Estimated by a model fitted to DFT

According to surrogate HSE06 hybrid DFT, manganese at an interstitial site next to a chlorine substitutional on arsenic in cubic boron monoarsenide (No. 216) has a binding energy (positive if they attract) (between neutral defects) of 0.95 eV. At the ML-predicted HSE06 hybrid DFT level, a lithium substitutional on silicon next to a gallium substitutional on silicon in alpha-quartz silicon(IV) oxide (No. 154) shows a binding energy (positive if they attract) (Ga_Si(-1) + Li_Si(+1) → Ga_Si–Li_Si(0)) of 2.02 eV. At the estimated HSE06 hybrid DFT level, interstitial Cr next to interstitial N in C (Fd-3m) shows a binding energy (positive if they attract) (Cr_i(+2) + N_i(0) → Cr_i–N_i(+2)) of 2.58 eV. According to surrogate HSE06 hybrid DFT, a niobium substitutional on tin next to a magnesium substitutional on tin in rutile tin(IV) oxide (No. 136) has a binding energy (positive if they attract) (Fermi level at the conduction band's bottom) of 1.39 eV. At the ML-HSE06 hybrid DFT level, a lanthanum substitutional on gallium next to a cadmium substitutional on gallium in GaN (gallium mononitride) shows a binding energy (positive if they attract) (Fermi level at the conduction band's bottom) of 0.03 eV. At the ML-estimated HSE06 hybrid DFT level, a phosphorus substitutional on oxygen next to a copper substitutional on zinc in ZnO (zinc monoxide) shows a binding energy (positive if they attract) (between neutral defects) of 0.89 eV. According to estimated HSE06 hybrid DFT, a gallium substitutional on scandium next to a fluorine substitutional on oxygen in cubic scandium sesquioxide (No. 206) has a binding energy (positive if they attract) (F_O(+1) + Ga_Sc(-2) → F_O–Ga_Sc(-1)) of 1.12 eV. According to surrogate HSE06 hybrid DFT, sodium at an interstitial site next to fluorine at an interstitial site in hexagonal boron nitride has a binding energy (positive if they attract) (F_i(0) + Na_i(+1) → F_i–Na_i(+1)) of 0.88 eV.